Calculated results with some random noise added

- diamond cubic elemental silicon, Ge at a substitutional site paired with As at a substitutional site: approximate hybrid DFT (HSE06) Eb (As_Si^{+1} + Ge_Si^{0} -> (As_Si-Ge_Si)^{+1}, positive if bound) 0.16 eV
- beta-carborundum, C-on-Si antisite defect paired with a C-on-Si antisite defect: approximate hybrid DFT (HSE06) Eb (C_Si^{0} + C_Si^{0} + h⁺ -> (C_Si-C_Si)^{+1}, positive if bound) -0.22 eV
- ordered Hf0.5Zr0.5O2 in Pc, Sr-on-Hf substitution paired with a Mg-on-Hf substitution, an ordered alloy: approximate hybrid DFT (HSE06) (remark: the host may rearrange around Mg_Hf–Sr_Hf(+2); the host may rearrange around Mg_Hf(+1); a lower state of Mg_Hf(+1) may be missing; the host may rearrange around Sr_Hf(+1)) Eb (Mg_Hf^{+1} + Sr_Hf^{+1} -> (Mg_Hf-Sr_Hf)^{+2}, positive if bound) 1.17 eV
- HfO2 (hafnium(IV) oxide) in Pca21, vacant O site paired with a Zr-on-Hf substitution: approximate hybrid DFT (HSE06) Eb (Zr_Hf^{0} + Va_O^{-1} -> (Zr_Hf-Va_O)^{-1}, positive if bound) -0.16 eV
- bixbyite diindium trioxide, Zn-on-In substitution paired with a F-on-O substitution: approximate hybrid DFT (HSE06) Eb (F_O^{+1} + Zn_In^{-1} -> (F_O-Zn_In)^{0}, positive if bound) 0.62 eV
- theta-aluminum(III) oxide, vacant Al site paired with a Mg-on-Al substitution: approximate hybrid DFT (HSE06) (remark: Mg_Al–v_Al(-4) may not be converged; Mg_Al–v_Al can rearrange into a lower defect; v_Al(-3) may not be converged) Eb (Fermi energy at the conduction band edge, positive if bound) -1.16 eV
- wurtzite gallium mononitride, Li-on-Ga substitution paired with a C-on-N substitution: approximate hybrid DFT (HSE06) (remark: C_N–Li_Ga can rearrange into a lower defect) Eb (C_N^{-1} + Li_Ga^{-1} -> (C_N-Li_Ga)^{-2}, positive if bound) 0.28 eV